Surrogate-model predictions

[ML-predicted HSE06] beta-Ga2O3 (C2/m), nearest-neighbour pair of Sb occupying one Ga site and a single Ga vacancy: complex binding energy for total charge +2 = 0.84 eV
[surrogate HSE06] monoclinic HfO2, La occupying one Hf site and P on the Hf sublattice side by side: binding energy (positive if they attract) (La_Hf(-1) + P_Hf(+1) → La_Hf–P_Hf(0)) = 0.92 eV